Estimates, from a fitted model

For each compound: ML-estimated formation enthalpy per atom [eV/atom]; ML-estimated Debye temperature [K]
orthorhombic ScAsS3 [No. 62]: -1.16, 272
platinous bromide (PtBr2): -0.32, 123
RhBiO3: -1.12, 347
Cl16Sn3Tl10: -1.08, 134
ReGe: -0.08, 332
Li0.5652Na1.3188Ni0.0384S: -1.30, 384
Pr4N2O3: -2.80, 333
TlCl3: -0.82, 123